Estimated by a model fitted to DFT

| formula | case | theory | result |
|---|---|---|---|
| monoclinic Ga2O3 | W replacing a Ga atom beside Mg at a Ga site | ML-estimated HSE06 | binding energy (attraction positive) for Mg_Ga(-1) + W_Ga(+1) → Mg_Ga–W_Ga(0) 0.46 eV |
| α-quartz SiO2 | nearest-neighbor pair of interstitial hydrogen and phosphorus in place of one silicon atom | estimated HSE06 | binding energy (attraction positive) for P_Si(+1) + H_i(-1) → P_Si–H_i(0) 2.45 eV |